These calculated values have been blurred a little, so none is exact

At the approximate HSE06 level, a carbon–carbon defect pair (CO–CO) in ferroelectric orthorhombic HfO2 (remark: a level of C_O–C_O may be missing) shows a trap depth E_c − E_t (-/2-) of 1.89 eV. According to approximate HSE06, Cu_{i} migration in zinc-blende BN (+1 charge state) has a migration barrier for 3D percolation of 0.55 eV. According to approximate HSE06, an oxygen divacancy (VO–VO) in HfSiO4 (I41/amd, no. 141) has a complex binding energy (Va_{O}^0 + Va_{O}^+ → (Va_{O}–Va_{O})^+, positive = bound) of 1 eV. According to approximate HSE06, Mg on Cu's site next to Zn on Cu's site in Cu2O (Pn-3m) (remark: the host may rearrange around Mg_Cu–Zn_Cu(+1)) has a complex binding energy (Mg_{Cu}^+ + Zn_{Cu}^0 → (Mg_{Cu}–Zn_{Cu})^+, positive = bound) of 0.45 eV. According to approximate HSE06, F on O's site next to a vacancy of O in hexagonal La2O3 (P-3m1) (remark: a level of v_O(-1) may be missing) has a complex binding energy (F_{O}^- + Va_{O}^- → (F_{O}–Va_{O})^2-, positive = bound) of 0.04 eV. At the approximate HSE06 level, silicon-vacancy-assisted migration of silicon-site nitrogen in 4H-SiC (-2 charge state, unpaired electrons: 1) shows a migration energy for two-dimensional diffusion in the (0 0 1) plane of 6.33 eV. At the approximate HSE06 level, a calcium–titanium defect pair (CaAl–TiAl) in sapphire (Al2O3) shows a trap level E_t − E_v (0/-) of 4.17 eV. According to approximate HSE06, Sb_{i} migration in GaN (+3 charge state) (remark: In r2SCAN another form that isn't compact lies up to 0.1 eV below the one that the barrier counts from) has a migration energy for two-dimensional diffusion in the (0 0 1) plane of 1.69 eV.